ML estimates (not calculations)

## a-B0.7Al0.3O1.5 gate dielectric on SiGe
ML-r2SCAN with hybrid band edges results
remark: a learned potential made the glass; this method failed a lab check
ΔE_c (barrier for electrons): 3.6 eV

## a-Hf0.7In0.3O1.85 gate dielectric on Ge7Sn
ML-r2SCAN with hybrid band edges results
remark: a learned potential made the glass; this method failed a lab check
ΔE_c (barrier for electrons): 2.0 eV

## amorphous Hf1O1.22N0.52 on Si
ML-r2SCAN with hybrid band edges results
remark: a learned potential made the glass; this method failed a lab check
ΔE_c (barrier for electrons): 1.0 eV

## a-Ge0.8Y0.2O1.9 gate dielectric on InP
ML-r2SCAN with hybrid band edges results
remark: a learned potential made the glass; this method failed a lab check
ΔE_c (barrier for electrons): 1.5 eV

## a-Y0.8Si0.2O1.16N0.29 gate dielectric on InGaAs2
ML-r2SCAN with hybrid band edges results
remark: a learned potential made the glass; this method failed a lab check
ΔE_c (barrier for electrons): 2.6 eV

## amorphous Ge0.5Si0.5O1.22N0.52 on GaN
ML-r2SCAN with hybrid band edges results
remark: a learned potential made the glass; this method failed a lab check
ΔE_c (barrier for electrons): 1.8 eV

## a-Mg0.7Sc0.3O1.15 gate dielectric on MoS2 monolayer
ML-r2SCAN with hybrid band edges results
remark: a learned potential made the glass; this method failed a lab check
ΔE_c (barrier for electrons): 3.1 eV

## a-Ta0.9Be0.1O2.01N0.22 gate dielectric on GaN
ML-r2SCAN with hybrid band edges results
remark: a learned potential made the glass; this method failed a lab check
ΔE_c (barrier for electrons): 1.1 eV